Th₃SbV₂ (Pnma) was studied in ML-HSE06 hybrid DFT, where its formation energy equals -0.28 eV/atom.
Within ML-r2SCAN+rVV10, Si₂AsSe (I4₁/amd) is found to have a formation energy of -0.06 eV/atom.
Within ML-r2SCAN meta-GGA, LaS2Ge2 (I4/mmm) is found to have a formation energy of -1.05 eV/atom.
SrZrAg₂Bi₂Sb₂O₁₂ (P1̄) was studied in ML-r2SCAN meta-GGA, where its formation energy equals -1.79 eV/atom.
Within ML-r2SCAN meta-GGA, Y₃FeZn₂ (Pnma) is found to have a formation energy of -0.18 eV/atom.
YCo₂₄Si₃B₃ (R3̄) was studied in ML-r2SCAN meta-GGA, where its formation energy equals -0.14 eV/atom.
NaO (C2/m) was studied in ML-r2SCAN meta-GGA, where its formation energy equals -1.20 eV/atom.
Within ML-r2SCAN meta-GGA, Ti₂Co₂SnTe (Pm) is found to have a formation energy of -0.55 eV/atom.
Within ML-r2SCAN+rVV10, Cu₈Sb₃PSe₁₂ (Imm2) is found to have a formation energy of -0.19 eV/atom.
Sr₂P₂O₇ (C2/m) was studied in ML-r2SCAN meta-GGA, where its formation energy equals -3.00 eV/atom.
Within ML-r2SCAN meta-GGA, Ti₂Rh₅Ge (Pbam) is found to have a formation energy of -0.85 eV/atom.
Within ML-r2SCAN+rVV10, RbAgH₂Cl₄ (I222) is found to have a formation energy of -1.06 eV/atom.